Estimated by a model fitted to DFT

When the Cd-Ti pair (Cd_La–Ti_Al) in rhombohedral perovskite LaAlO₃ is calculated with surrogate HSE06 hybrid DFT (remark: shallow levels aren't counted), the transition level above valence band (+1/0) is 0.39 eV.

We ran ML-predicted HSE06 hybrid DFT on the Ga-Mo pair (Ga_Al–Mo_Al) in wurtzite AlN (remark: shallow levels aren't counted) and found that its transition level above valence band (+1/0) is 3.39 eV.

When the W-Fe pair (W_Hf–Feᵢ) in HfO₂ [Pca2₁, orthorhombic] is calculated with ML-predicted HSE06 hybrid DFT (remark: shallow levels aren't counted), the transition level above valence band (+5/+4) is 1.29 eV.

When the Mg-F pair (Mg_Ge–Fᵢ) in rutile GeO₂ is calculated with ML-predicted HSE06 hybrid DFT (remark: shallow levels aren't counted), the transition level above valence band (+1/0) is 0.41 eV.

We ran ML-HSE06 hybrid DFT on the O-Li pair (O_As–Liᵢ) in zincblende GaAs [F4̄3m, cubic] (remark: shallow levels aren't counted) and found that its transition level above valence band (+2/0) is 0.46 eV.

We ran ML-estimated HSE06 hybrid DFT on the N-Si pair (N_S–Si_Mo) in molybdenite (MoS₂) [P6₃/mmc, hexagonal] (remark: shallow levels aren't counted) and found that its transition level above valence band (-1/-2) is 0.92 eV.

We ran surrogate HSE06 hybrid DFT on the Sr-Hf pair (Sr_Zr–Hfᵢ) in HfZrO₄ [Pc, monoclinic] (long-range-ordered alloy) (remark: shallow levels aren't counted) and found that its transition level above valence band (-1/-2) is 4.84 eV.

When the Cl-Co pair (Cl_O–Coᵢ) in wurtzite ZnO [P6₃mc, hexagonal] is calculated with ML-estimated HSE06 hybrid DFT (remark: shallow levels aren't counted), the transition level above valence band (+3/+2) is 0.7 eV.

When the Bi-H pair (Bi_Si–Hᵢ) in zincblende SiC is calculated with ML-HSE06 hybrid DFT (remark: shallow levels aren't counted), the transition level above valence band (+2/0) is 1.17 eV.

We ran ML-HSE06 hybrid DFT on the Al-Ta pair (Al_Zr–Ta_Zr) in m-ZrO₂ (remark: shallow levels aren't counted) and found that its transition level above valence band (+2/+1) is 0.4 eV.

When the As-vacancy pair (As_O–V_O) in β-Ga₂O₃ is calculated with ML-HSE06 hybrid DFT (remark: shallow levels aren't counted), the transition level above valence band (+5/+3) is 1.06 eV.

When As on O's site next to Zn on Al's site in alpha-Al2O3 [R-3c] is calculated with ML-HSE06 hybrid DFT (remark: shallow levels aren't counted), the transition level above valence band (0/-1) is 3.23 eV.